Predictions of a model fitted to DFT for real and hypothetical materials (not first-principles results):

At the ML-r2SCAN with HSE06 band edges level, antimony at the oxygen position (SbO) in walstromite (Ca2BaSi3O9) (under the most favorable growth conditions for the defect) (remark: further charges may be stable) shows a ΔEf(q = -1) with the Fermi energy at the VBM of 7.3 eV. According to ML-r2SCAN+U, SnMnZn2O6 (Imma, no. 74) has a splitting between the lowest CB and the next like-spin CB of 0.1 eV. At the ML-r²SCAN level, Zr2RhAu3 (P4mm) shows a width of the photon-energy range with hyperbolic dispersion of 0.00 eV. According to ML-r2SCAN+U, Mn2Sr3F6 (I4/mmm, no. 139) (for T = 300 K) has an isochoric heat capacity Cv of 2.3 MJ/(m³ K). At the ML-r2SCAN+rVV10 level, Y4GeBi2 (I-42d, no. 122) shows a ΔHf (incl. SOC) of -1.0 eV atom⁻¹. According to ML-r2SCAN+rVV10, the (11-23) surface of Ba6Zn2SiSb3As4 (P312) has a mean tensile surface stress (τ11 + τ22)/2 of 0.3 N/m. According to ML-r²SCAN, PdAg2Sr2 (C2/m) has an interband imaginary permittivity ε″ at 3 eV of 6.1. According to ML-r²SCAN, Nb2RaO6 (P-31m, no. 162) has a Fröhlich coupling constant α for holes of 3.